Surrogate-model predictions

crystal; space group; case; method; remark; result
4H-SiC; -; Si on C's site next to Sr on C's site; ML-estimated HSE06; shallow levels aren't counted; -1/-2 level, VBM-referenced 2.53 eV
ZB GaAs; -; Mo_Ga-Na_Ga pair; surrogate HSE06; -; pair binding energy at total charge +1 0.92 eV
sinoite (Si2N2O); -; substitutional P on the Si site directly beside S at a site normally held by N; ML-estimated HSE06; -; complex binding energy with E_F at the conduction band's bottom 0.45 eV
m-HfO2; -; In on Hf's site next to Y on Hf's site; estimated HSE06; shallow levels aren't counted; +1/0 level below the conduction band minimum 5.41 eV
anatase TiO2; I41/amd; C substituting for O and a single P atom replacing Ti side by side; ML-HSE06; shallow levels aren't counted; +5/+3 transition level relative to the CBM (downward) 0.73 eV
silicon; -; Fe_i defect next to the Si vacancy; ML-HSE06; -; binding energy with the Fermi level at the conduction band's bottom 1.92 eV
monoclinic ZrO2; -; single Y atom replacing Zr paired with one Mg atom in place of a host Zr atom at nearest-neighbour distance; ML-estimated HSE06; -; neutral-state association energy 0.94 eV
β-Si3N4; -; V_Si vacancy beside iron at a silicon site; estimated HSE06; -; defect-pair binding energy for Fe_Si(-1) + v_Si(-4) → Fe_Si–v_Si(-5) -1.27 eV